intermetallic MoPdLi (Cmcm, No. 63) was studied in ML-r2SCAN, where its real part ε1 of the complex permittivity for 633 nm light equals -1.4.